Rough figures, taken from calculations and perturbed at random

Calculations on S on the C site paired with a C vacancy carrying total charge 0 in C (diamond-cubic) with approximate r2SCAN (remark: The program warned of excitonic_instability at the lowest form or on the highest hop, so an electronic state may not be the lowest) yield a hopping barrier for long-range diffusion (in all three dimensions) of 8.39 eV.